Machine-learning estimates, not calculations

compound; symmetry; system; functional; result
β-Ga2O3; -; complex of Ge substituting for Ga and an extra N atom between lattice sites at nearest-neighbour separation; ML-predicted HSE06; energy lowering upon pairing, Ge_Ga(+1) + N_i(+2) → Ge_Ga–N_i(+3) -0.93 eV
crystalline InGaZnO4, with Ga and Zn ordered in rows; -; substitutional Li on the Zn site next to a single Ti atom replacing In; ML-predicted HSE06; binding energy (positive if they attract) (Li_Zn(0) + Ti_In(+1) → Li_Zn–Ti_In(+1)) 0.09 eV
α-quartz SiO2; -; single Li atom replacing Si with Mg occupying one Si site as its nearest neighbour; ML-HSE06; charge-conserving binding energy for Li_Si(-3) + Mg_Si(-2) → Li_Si–Mg_Si(-5) -3.21 eV
anatase TiO2; I41/amd; K_Ti-H_i pair; surrogate HSE06; pair binding energy (K_Ti(-3) + H_i(+1) → K_Ti–H_i(-2)) 0.49 eV
α-Al2O3; R-3c; Li substituting for Al next to Be occupying one Al site; estimated HSE06; binding energy (positive if they attract) (between neutral defects) 0.93 eV
CuAu-I ordered InGaAs2; P-4m2; Sc atom occupying an In site next to Sn replacing an In atom, an ordered alloy; ML-HSE06; binding energy (positive if they attract) (Fermi level at mid-gap) -0.03 eV
zircon, ZrSiO4; -; complex of a W_Zr substitution and a vacancy on the Si site; surrogate HSE06; binding energy (positive if they attract) (W_Zr(0) + v_Si(-4) → W_Zr–v_Si(-4)) 0.39 eV
zinc-blende GaAs; F-43m; In on the Ga site next to a C_i interstitial; ML-predicted HSE06; Fermi-level-dependent binding energy at the valence band's top 0.12 eV
germanium; -; Cu replacing a Ge atom paired with In substituting for Ge; ML-estimated HSE06; binding energy of the 0 complex 0.65 eV
hexagonal La2O3; -; complex of one Cu atom in an interstitial position and an interstitial H atom at nearest-neighbour separation; surrogate HSE06; neutral-state association energy 3.5 eV
wurtzite AlN; P63mc; Ge_Al substitution next to antimony on the aluminum site; ML-HSE06; association energy for Ge_Al(-1) + Sb_Al(-1) → Ge_Al–Sb_Al(-2) 0.7 eV
wurtzite ZnO; P63mc; Cl on O's site next to interstitial vanadium (V, which isn't a vacancy); ML-estimated HSE06; binding energy E_b (> 0 is attractive) for Cl(O)⁺¹ + vanadium(i)⁺² ⇌ (Cl(O)-vanadium(i))⁺³ -1.18 eV
cassiterite (SnO2); -; F interstitial beside La in place of one Sn atom; estimated HSE06; binding energy (positive if they attract) (Fermi level at the valence band's top) 0.77 eV
wurtzite GaN; -; substitutional F on the N site adjacent to Sn on the Ga sublattice; surrogate HSE06; pair binding energy for a Fermi level at the conduction band's bottom 1.11 eV
4H-SiC; -; V_C defect directly beside the Cu_i defect; surrogate HSE06; complex binding energy for total charge +1 2.08 eV
monoclinic ZrO2; -; 1NN complex of the B_Zr substitutional defect with Co at an interstitial site; ML-HSE06; binding energy of the +4 complex 1.33 eV
zinc-blende InP; -; As on In's site next to Sc on In's site; estimated HSE06; E_B (neutral) 0.12 eV
cubic Y2O3; Ia-3; Li on Y's site next to Nb on Y's site; ML-HSE06; complex binding energy, Li_Y(-1) + Nb_Y(+2) → Li_Y–Nb_Y(+1) 0.96 eV
β-Si3N4; -; C_N-Ga_Si pair; surrogate HSE06; complex binding energy with E_F at mid-gap -0.88 eV
diamond (C); -; strontium on the carbon site paired with a sodium atom at an interstitial site; ML-HSE06; binding energy (positive if they attract) (Sr_C(-1) + Na_i(+1) → Sr_C–Na_i(0)) 2.9 eV
bixbyite In2O3; Ia-3; Lu_In-O_i pair; ML-estimated HSE06; binding energy (positive if they attract) (between neutral defects) 0.48 eV
HfZrO4; Pc; nearest-neighbor pair of a W atom occupying a Hf site and substitutional P on the Zr sublattice, an ordered alloy; ML-estimated HSE06; binding energy for E_F pinned at the host's own trapped hole's level 0.31 eV
monoclinic HfO2; P21/c; single Li interstitial in the first coordination shell of Ta at a site normally held by Hf; ML-predicted HSE06; pair binding energy at total charge -1 0.42 eV
zinc-blende AlAs; F-43m; Zn occupying one Al site in the first coordination shell of the Al vacancy; estimated HSE06; pair binding energy (Zn_Al(-1) + v_Al(-1) → Zn_Al–v_Al(-2)) -0.13 eV